Co3(PO4)2(OH)3 (Pbcn)
functional: ML-r2SCAN+U
hole effective mass: 10 mₑ

InAlTeO6 (C2/m, no. 12), Mg substitutional on In (MgIn)
functional: ML-HSE06
remark: further charges may be stable
charge-state transition level (0/-) referenced to the VBM: 0.8 eV

Mg2HgZnS4 (I-42m), Sm on Hg's site
functional: ML-r2SCAN with HSE06 band edges
remark: further charges may be stable; 4f levels left out
charge-state transition level (+/0) referenced to the VBM: 2.7 eV

MAX-phase Hf2GeC
functional: ML-r²SCAN
E_f: -0.9 eV atom⁻¹

MgBa2Se3 (Imm2)
functional: ML-r²SCAN
r2SCAN-BTE orientationally averaged lattice thermal conductivity at room temperature in the isotopically pure limit: 2.3 W/(m·K)

Pd2S3 (P-3m1, no. 164), (10-10) face
functional: ML-r2SCAN+rVV10
electron work function: 5.5 eV

NbS3 (P21/c), N on S's site
functional: ML-HSE06
remark: further charges may be stable
charge-state transition level (0/-) referenced to the VBM: 0.9 eV

Li3LaAs2 (R-3m, no. 166), As monovacancy (VAs)
functional: ML-DD-RSH-CAM
remark: further charges may be stable
charge-state transition level (+/0) referenced to the VBM: 1.0 eV

trigonal Tm2O2S (0001) with a cubic HfRu (110) overlayer
functional: ML-r2SCAN+rVV10
remark: this method failed a lab check
work per unit area to separate the interface into two free surfaces: 1.8 J/m2

Cr2Co5Mo3Ir4W3 (Fddd)
functional: ML-r²SCAN
bulk modulus: 275 GPa

Ni3Sn2Sb (Cmcm, no. 63), (331) face
functional: ML-r²SCAN
electron work function: 4.5 eV

Na2Ni(NO3)4 (P21/c, no. 14), Na diffusion via vacancies, ion charge: 1, path: the easiest
functional: ML-r2SCAN on a learned potential's paths
Em: 0.6 eV

NdYO2(O2) (Cm, no. 8)
functional: ML-HSE06
remark: 4f levels left out
estimated band gap: 5.5 eV

Tm0.9La0.1O1.5/InP interface
functional: ML-r2SCAN with hybrid band edges
remark: a learned potential made the glass; this method failed a lab check; 4f levels left out
electron barrier height: 2.4 eV

SrBeSi2N4 (P-62c, no. 190)
functional: ML-r²SCAN
estimated band gap: 3.3 eV

ThMo2Ge2C (P4/mmm, no. 123)
functional: ML-r²SCAN
estimated band gap: 0.0 eV

Cd3Sb2O6 (P-1, no. 2), (100) face
functional: an ML model of the study of adsorption in HSE06+D4 (starting from r2SCAN's structures)
HSE06-D4 adsorption energy of CO: -0.2 eV

Cs3CdAg2Sn4Br3Cl12 (P21/c)
functional: ML-r2SCAN+rVV10
estimated band gap: 2.5 eV

non-crystalline As36Se50Si14
functional: an ML model of a learned potential
mass per unit volume: 3.8 g/cm³

AlAs1−xSbx (x = 0.375)/GaAs1−xPx (x = 0.6875) interface, coherently strained to (110)-oriented GaAs
functional: ML-HSE06 + SOC
remark: this method failed a lab check
ΔEc (GaAs0.3125P0.6875 relative to AlAs0.625Sb0.375): 0.3 eV

Ga4SiC4 (P63mc), interstitial Si, in the growth that favours it most
functional: ML-r2SCAN with HSE06 band edges
remark: further charges may be stable
midgap formation energy: 3.9 eV

Lu2W2O7 (I41/a, no. 88)
functional: ML-r2SCAN+U
G-modulus: 96 GPa

non-crystalline Si0.45Y0.37La0.18OxNy (N/(N+O) = 0.19)
functional: an ML model of a learned potential
mass per unit volume: 4.5 g/cm³

P42/mbc PdSe(001) on R-3c LaAlO3(10-14)
functional: ML-r2SCAN+rVV10 with HSE06 band edges
ΔEv (PdSe relative to LaAlO3): 2.2 eV

NaAl7ON7H (C2/m, no. 12)
functional: ML-HSE06
estimated band gap: 4.8 eV

BL HfSiTe
functional: ML-r2SCAN+rVV10
remark: this method failed a lab check
energy per unit area required to separate the layers: 0.44 J/m2

AgSn (R-3m, no. 166), (10-14) face
functional: ML-RPBE
surface energy γ: 0.3 J/m2

CdGeP2 (I-42d, no. 122), Cd diffusion via vacancies, ion charge: 2, path: the easiest
functional: ML-HSE06 on a learned potential's paths
Em: 0.9 eV

InAlSb2 (I-42d, no. 122), Ce substitutional on In (CeIn), under the most favorable growth conditions for the defect
functional: ML-r2SCAN+rVV10 with HSE06 band edges
remark: further charges may be stable
midgap formation energy: 2.3 eV

C14H15N3Se4 (P-1)
functional: ML-r2SCAN+rVV10
CBM effective mass: 4 mₑ

Ce3CoNi2S2O16 (P-3m1), (02-21) surface
functional: ML-r2SCAN+U
VBM depth below vacuum: 6.6 eV

HfTiO4 (P-1, no. 2), N substitutional on O (NO)
functional: ML-r2SCAN with HSE06 band edges
remark: further charges may be stable
charge-state transition level (0/-) referenced to the VBM: 2.0 eV